Estimated by a model fitted to DFT

## ordered Hf₀.₅Zr₀.₅O₂ (#7), pair made of Al replacing Zr and P replacing Hf, ordered mixed crystal
ML-estimated HSE06 hybrid DFT results
remark: shallow levels aren't counted
transition level ε(0/1+) measured from the VBM: 0.89 eV

## monoclinic gallia, pair made of K replacing Ga and F at an interstitial site
ML-estimated HSE06 hybrid DFT results
remark: shallow levels aren't counted
transition level ε(0/1+) measured from the VBM: 0.78 eV

## alpha-quartz silicon dioxide (#154), pair made of F replacing O and K at an interstitial site
surrogate HSE06 hybrid DFT results
remark: shallow levels aren't counted
transition level ε(0/2+) measured from the VBM: 3.86 eV

## hexagonal boron nitride, pair made of Mg replacing B and P replacing N
estimated HSE06 hybrid DFT results
remark: shallow levels aren't counted
transition level ε(1+/3+) measured from the VBM: 0.97 eV